Machine-learning estimates for possibly hypothetical materials (not first-principles results):

ML-r2SCAN meta-GGA predicts that Ra2Sn3Pb3Cl16 [C2/m, No. 12] has a r2SCAN gap without the coupling of 3.1 eV.

ML-r2SCAN meta-GGA gives HfOS [I4/m, No. 87] a predicted least direct gap with spin-orbit coupling of 2.9 eV.

ML-r2SCAN meta-GGA predicts that Ti5MnHg6 [Immm, No. 71] has a transverse sound speed of 1.9 km/s.

ML-r2SCAN meta-GGA predicts that Ca2VO3(NO4) [Cm, No. 8] has a mean longitudinal polar phonon of 57 meV.

ML-r2SCAN shifted to the HSE06 gap predicts that KSn2LaF8 [I422, No. 97] has a birefringence at long wavelengths of 0.020.

ML-r2SCAN meta-GGA gives Mn5Co6As [P4mm] a net moment of 1.93 μB per atom.

ML-r2SCAN+U shifted to the HSE06 gap gives KMn(GeO3)I [P-6c2, No. 188] an onset of direct absorption at 1 per μm of 4.2 eV.

ML-r2SCAN meta-GGA predicts that Na2HfF6 [P-62m, No. 189] (300 K) has a lattice thermal conductivity of 2.0 W/(m K).

ML-r2SCAN+rVV10 gives CuPtTe4 [P2/m, No. 10] a resistivity times mean free path along worst axis of 20 ×10⁻¹⁶ Ω m².

ML-r2SCAN+U gives K3Fe5B3Cl4O10 [P-1, No. 2] a predicted least direct gap of 2.3 eV.

ML-r2SCAN+rVV10 shifted to the HSE06 gap gives BiSI [P21/m, No. 11] an efficiency of an ideal solar cell 0.5 μm thick by direct absorption of 13 %.

ML-r2SCAN meta-GGA gives Ag2Ga2Se3O [C2, No. 5] a mean longitudinal polar phonon of 26 meV.

ML-r2SCAN+rVV10 shifted to the HSE06 gap predicts that C22H20N4O6 [P-1] has a direct absorption at 589 nm of 0 per μm.

ML-r2SCAN meta-GGA gives Ba2Ni4GeMn3 [P-4m2, No. 115] an absorption of a small sphere in water (700 to 1350 nm) of 6.1 μm²/μm³.

ML-r2SCAN+rVV10 shifted to the HSE06 gap gives NaTlAc2Te4 [P2/m, No. 10] a direct absorption at 589 nm of 0 per μm.

ML-r2SCAN + spin-orbit coupling gives BaSb8 [P-1, No. 2] a conduction spin splitting coefficient α of 0.000 eV Å.